ML-r2SCAN+rVV10 gives In(101) in contact with molybdenum disilicide-structured MoSi2(001) (remark: this method failed a lab check) an interface separation energy of 1.7 J/m². ML-r2SCAN+rVV10 predicts that Cd(0001) on Ta2C(01−12) (anti-CdI2 structure) (remark: this method failed a lab check) has an interface separation energy of 2.5 J/m². ML-r2SCAN+rVV10 predicts that Pt(111) in contact with aluminium diboride-structured YB2(10−11) (remark: this method failed a lab check) has an interface separation energy of 4.2 J/m². ML-r2SCAN+rVV10 predicts that Tl(0001) on YOF(0001) (rhombohedral oxyfluoride structure) (remark: this method failed a lab check) has an interface separation energy of 0.3 J/m². ML-r2SCAN+rVV10 gives K(110) in contact with zircon-structured YPO4(100) (remark: this method failed a lab check) an interface separation energy of 0.5 J/m². ML-r2SCAN+rVV10 predicts that Au(111) on Ti2N(110) (anti-rutile structure) (remark: this method failed a lab check) has an interface separation energy of 3.4 J/m². ML-r2SCAN+rVV10 gives Ni(111) in contact with rhombohedral trifluoride-structured AlF3(01−12) (remark: this method failed a lab check) an interface separation energy of 0.4 J/m². ML-r2SCAN+rVV10 predicts that Rh(111) on Y-ended YB2(11−21) (aluminium diboride structure) (remark: this method failed a lab check) has an interface separation energy of 3.7 J/m². ML-r2SCAN+rVV10 predicts that AgMg(110) on NaTaO3(001) (orthorhombic perovskite structure) (remark: this method failed a lab check) has an interface separation energy of 1.0 J/m². ML-r2SCAN+rVV10 predicts that RuAl(110) in contact with rock salt-structured NbN(001) (remark: this method failed a lab check) has an interface separation energy of 2.9 J/m². ML-r2SCAN+rVV10 gives Au(111) on TiSi2(010) (C49 structure) (remark: this method failed a lab check) an interface separation energy of 2.6 J/m². ML-r2SCAN+rVV10 gives Ni(001) in contact with anti-CdI2-structured Ta2C(01−11) (remark: this method failed a lab check) an interface separation energy of 4.5 J/m². ML-r2SCAN+rVV10 predicts that RuAl(110) in contact with fluorite-structured PbF2(111) (remark: this method failed a lab check) has an interface separation energy of 0.9 J/m². ML-r2SCAN+rVV10 predicts that Bi(0001) on AlF3(11−20) (rhombohedral trifluoride structure) (remark: this method failed a lab check) has an interface separation energy of 0.2 J/m². ML-r2SCAN+rVV10 gives Ni(111) in contact with Ti-ended 211 MAX-structured Ti2AlC(0001) (remark: this method failed a lab check) an interface separation energy of 5.4 J/m². ML-r2SCAN+rVV10 predicts that CuZn(110) on PdCoO2(01−12) (delafossite structure) (remark: this method failed a lab check) has an interface separation energy of 2.0 J/m². ML-r2SCAN+rVV10 predicts that Ag(111) in contact with olivine-structured Mg2SiO4(100) (remark: this method failed a lab check) has an interface separation energy of 0.8 J/m². ML-r2SCAN+rVV10 predicts that Ir(111) on Ni2Si(210) (Co2Si structure) (remark: this method failed a lab check) has an interface separation energy of 4.5 J/m². ML-r2SCAN+rVV10 predicts that AgMg(110) on Si-ended Mo5Si3(110) (W5Si3 structure) (remark: this method failed a lab check) has an interface separation energy of 2.1 J/m². ML-r2SCAN+rVV10 gives Cr(110) in contact with scheelite-structured CaMoO4(112) (remark: this method failed a lab check) an interface separation energy of 1.7 J/m². ML-r2SCAN+rVV10 predicts that Bi(0001) on MoN(10−10) (δ-MoN structure) (remark: this method failed a lab check) has an interface separation energy of 0.6 J/m². ML-r2SCAN+rVV10 predicts that Fe(110) in contact with HfO2(110) (polar orthorhombic hafnia type) (remark: this method failed a lab check) has an interface separation energy of 2.0 J/m². ML-r2SCAN+rVV10 gives Rh(001) on Al-ended Ti2AlN(0001) (211 MAX structure) (remark: this method failed a lab check) an interface separation energy of 5.5 J/m². ML-r2SCAN+rVV10 gives Sb(0001) on CoSi(110) (FeSi structure) (remark: this method failed a lab check) an interface separation energy of 0.9 J/m². ML-r2SCAN+rVV10 gives Mo(110) in contact with valentinite-structured Sb2O3(100) (remark: this method failed a lab check) an interface separation energy of 1.0 J/m². ML-r2SCAN+rVV10 predicts that Cu3Au(111) in contact with HfO2(−111) (baddeleyite type) (remark: this method failed a lab check) has an interface separation energy of 0.9 J/m². ML-r2SCAN+rVV10 gives Tl(0001) on BeO(11−20) (wurtzite structure) (remark: this method failed a lab check) an interface separation energy of 0.3 J/m². ML-r2SCAN+rVV10 predicts that Ta(110) in contact with rock salt-structured ZrC(001) (remark: this method failed a lab check) has an interface separation energy of 3.5 J/m². ML-r2SCAN+rVV10 gives Pt(001) in contact with B-ended aluminium diboride-structured TiB2(0001) (remark: this method failed a lab check) an interface separation energy of 4.9 J/m². ML-r2SCAN+rVV10 predicts that Mo(110) in contact with B-ended CuAl2-structured W2B(001) (remark: this method failed a lab check) has an interface separation energy of 5.4 J/m². ML-r2SCAN+rVV10 predicts that Cr(110) in contact with C40-structured VSi2(11−21) (remark: this method failed a lab check) has an interface separation energy of 4.1 J/m². ML-r2SCAN+rVV10 predicts that Ir(001) in contact with rock salt-structured LiCl(001) (remark: this method failed a lab check) has an interface separation energy of 0.6 J/m².